Machine-learning estimates, not calculations

Crystal  Functional  Remark  Work of separation per unit area [J/m2]
film of Pd$_{3}$Sn(100) on TmAu(100)  ML-r2SCAN+rVV10  -  3.97
film of Nb$_{3}$B$_{2}$(100) on SrGd$_{2}$O$_{4}$(100)  ML-r2SCAN+rVV10  this method failed a lab check: work of separation  2.01
film of FeNi$_{3}$(111) on MgCu$_{2}$(111)  ML-r2SCAN+rVV10  -  3.82
P21/c Pb2O3(100) on F-43m InSb(110)  ML-r2SCAN+rVV10  -  0.64
film of monoclinic HfO$_{2}$(11-1) on RbO(011)  ML-r2SCAN+rVV10  -  0.36
P4/mmm FePt(101) on P63/mmc WB2(0001)  ML-r2SCAN+rVV10  -  4.94
film of Fe$_{2}$O$_{3}$(0001) on TeO$_{3}$(0001)  ML-r2SCAN+rVV10  -  2.14
film of ZrGe$_{2}$(010) on MgGeN$_{2}$(010)  ML-r2SCAN+rVV10  this method failed a lab check: work of separation  2.68
film of ZnV$_{2}$O$_{6}$(001) on MgTa$_{2}$O$_{6}$(100)  ML-r2SCAN+rVV10  -  1.54
film of ZrSi$_{2}$(001) on Sr$_{3}$As$_{4}$(010)  ML-r2SCAN+rVV10  this method failed a lab check: work of separation  1.19
film of CoSi$_{2}$(111) on FePt(100)  ML-r2SCAN+rVV10  -  3.91
film of FeRh(110) on SnSe(100) (Pnma)  ML-r2SCAN+rVV10  this method failed a lab check: work of separation  1.59